# ML estimates for possibly hypothetical materials

bismuth oxybromide (001)/bismuth oxide (10-1) stack / ML-r2SCAN+rVV10 with HSE06 band edges / valence offset (film less substrate) -2.2 eV